These notes report only estimates from a machine-learned model of what the named methods would give, not calculations or measurements. Some random noise has been added.

Going by estimated DFT-r2SCAN, the interfacial work of separation for iridium(111) on spinel-type zinc gallate (001) with a sheet density of 4.3e14 O atoms per cm² between them (remark: not checked against measurements) should be 0.2 J/m2.
If you need the best-site segregation energy (interface minus semiconductor interior) for an extra Au atom between lattice sites at the boundary between SiGe3(001) and a film of a-Al0.7Ca0.3O1.35 (remark: an idealized interface; a learned potential made the glass), estimated DFT-r2SCAN gives -1.6 eV.
With estimated r2SCAN+rVV10, the relaxed work of separation for the tantalum(110)/Ti-terminated Mn5Si3-type pentatitanium trisilicide (0001) junction incorporating 0.33 ML of Cr (remark: this method has passed no lab check, and failed one on pairs that react) is 4.10 J/m2.
Checked the estimated DFT-HSE06 pairing energy (positive if bound) for neutral pair from neutral constituents for the Al–vacancy complex (Al_Ge–V_Ge) in zinc-blende SiGe (F-43m, cubic, compositionally ordered alloy) and got 1.34 eV.
Within estimated DFT-r2SCAN, the work of separation for Al3Sc(111) on rutile-type iridium oxide (100) with B at a coverage of 2/3 ML between them (remark: not checked against measurements) comes to about 3.6 J/m2.
When Mn incorporated on the W sublattice next to Sb incorporated on the W sublattice (Mn_W–Sb_W) in 2H-tungsten(IV) selenide (P6_3/mmc, #194) is treated with estimated DFT-HSE06, the complex binding energy (neutral pair from neutral constituents, positive means attraction) is about 0.7 eV.
Estimated DFT-HSE06 predicts the neutral complex binding energy for a pair of adjacent defects in ML tungsten disulfide comprising F on the S sublattice and an added Na atom on top of the layer to be about 1.19 eV.
Estimated r2SCAN+rVV10 predicts the relaxed work of separation (impurity left on the energetically preferred surface) for aluminum(111)/molybdenum disilicide-type molybdenum disilicide (101) with Cl at a coverage of 0.33 ML between film and substrate (remark: this method has passed no lab check, and failed one on pairs that react) to be about 0.8 J/m2.
